Approximate values: calculated results with some random noise added.

The value we adopt for the approximate DFT (r2SCAN) ΔE (main interface site → interfacial interstitial site) of interstitial O at the Ge/Si(110) interface (1.59 x 10^14 cm^-2) is about 0.02 eV.
Approximate DFT (r2SCAN) | S_Ge or S_Si at the Si0.5Ge0.5/Si(001) interface (1.69 x 10^14 cm^-2) (remark: the alloy is an ordered stand-in) | total energy with the impurity replacing Si in the interior of Si minus that with it at the main interface site | 0.06 eV
If approximate DFT (r2SCAN) is used for Be_Ge or Be_Si at the Si0.75Ge0.25/Si(001) interface (1.69 x 10^14 cm^-2) (remark: the alloy is an ordered stand-in), the resulting energy at the Ge site in bulk Si0.75Ge0.25 relative to the main interface site is about 0.01 eV.
We report the approximate DFT (r2SCAN) total energy with the impurity replacing Ge in the interior of Ge minus that with it at the main interface site for tellurium occupying the germanium site at the interface of GaAs grown on (110)-oriented germanium (1.46 x 10^14 cm^-2) as about 0.22 eV.
We consider In in place of Ge or Si at the interface of Ge on Si0.25Ge0.75(001) (1.59×10¹⁴ per cm²) (remark: the alloy is an ordered stand-in), for which the approximate hybrid DFT (HSE06) energy for Ge-site substitution in the second atomic layer of Ge with respect to the main interfacial site is about 0.0 eV.
Based on approximate DFT (r2SCAN), the impurity energy on the Ga sublattice in the fourth atomic plane of GaAs, referenced to the principal interfacial site for B replacing Al or Ga at the interface of AlAs grown on GaAs(001) (1.56 x 10^14 cm^-2) is estimated at about 0.00 eV.
Approximate DFT (r2SCAN) | Ge in place of Al, Ga or In at the interface of In0.5Al0.5P on In0.5Ga0.5P(001) (1.55×10¹⁴ per cm²) | impurity energy on the Ga sublattice in the fourth atomic plane of In0.5Ga0.5P, referenced to the principal interfacial site | 0.1 eV
Within approximate hybrid DFT (HSE06), the total energy with the impurity replacing Si in the interior of Si minus that with it at the main interface site for S_Ge or S_Si at the Si0.5Ge0.5/Si(110) interface (1.19 x 10^14 cm^-2) (remark: the alloy is an ordered stand-in) comes to 0.12 eV.
The dopant energy on the Ge lattice site in the third Ge atomic layer from the interface, relative to the primary interface site obtained with approximate DFT (r2SCAN) for zinc occupying the germanium site at the interface of GaAs grown on (001)-oriented germanium (1.55 x 10^14 cm^-2) is about 0.75 eV.
Approximate DFT (r2SCAN) | Ge in place of Al, Ga or In at the interface of In0.5Al0.5P on In0.5Ga0.5P(001) (1.55×10¹⁴ per cm²) | relative energy (In site in the 2nd atomic layer of In0.5Ga0.5P vs. main interface site) | 0.04 eV
Method: approximate DFT (r2SCAN); property: energy for Ge-site substitution in the second atomic layer of Ge with respect to the main interfacial site; structure: Pb replacing Ge or Si at the interface between Ge and the Si(110) substrate (1.59 x 10^14 cm^-2); value: -0.04 eV.
Based on approximate DFT (r2SCAN), the energy change on moving the solute from the main interface site to a substitutional site in the 6th Si atomic layer for P replacing Ge or Si at the interface between Ge and the Si(001) substrate (1.69 x 10^14 cm^-2) is estimated at -0.03 eV.
The approximate hybrid DFT (HSE06) result for the energy at the As site in bulk Al0.25Ga0.75As relative to the main interface site of interfacial As-site P in the Al0.25Ga0.75As/GaAs(001) heterostructure (1.56 x 10^14 cm^-2) is 0.0 eV.
Going by approximate DFT (r2SCAN), the total energy with the impurity replacing Si in the first atomic layer of Si0.75Ge0.25 minus that with it at the main interface site for Pb in place of Ge or Si at the interface of Si0.75Ge0.25 on Si(110) (1.19×10¹⁴ per cm²) (remark: the alloy is an ordered stand-in) should be 0.01 eV.
The approximate DFT (r2SCAN) value of the dopant energy on the Si lattice site in the third Si atomic layer from the interface, relative to the primary interface site for Se in place of Si at the interface of GaP on Si(001) (1.69×10¹⁴ per cm²) is 0.3 eV.
